Estimates for ideal, clean interfaces

C2/m Ni₃Sn₄(201̄) on top of Pnma Ir₃Si₄(100) | ML-r2SCAN+rVV10 | work of separation 2.52 J/m²
P3̄1c Ti₆O(101̄0) on top of P6₃mc GaN(101̄0) | ML-r2SCAN+rVV10 (remark: this method failed a lab check: work of separation) | work of separation 3.61 J/m²
Fm-3m InTe(110) on P-62m Pd2Si(10-10) | ML-r2SCAN+rVV10 | work of separation 1.58 J/m²
Fm3̄m YH₂(110) on top of Fm3̄m Pt(111) | ML-r2SCAN+rVV10 | work of separation 3.26 J/m²
I4₁md NbAs(001) on top of P4₂/mnm MgH₂(100) | ML-r2SCAN+rVV10 (remark: this method failed a lab check: work of separation) | work of separation 2.4 J/m²
Pn3̄m Ag₂O(110) on top of P4/nmm LaSF(001) | ML-r2SCAN+rVV10 | work of separation 1.16 J/m²
Mg(0001) deposited on polar orthorhombic hafnia-type HfO₂(100) | ML-r2SCAN+rVV10 (remark: this method failed a lab check: a work of adhesion's change between two substrates) | work of separation 0.95 J/m²
Cmcm SrSn(010) on top of Pm3̄m Pd₃Sn(111) | ML-r2SCAN+rVV10 | work of separation 1.57 J/m²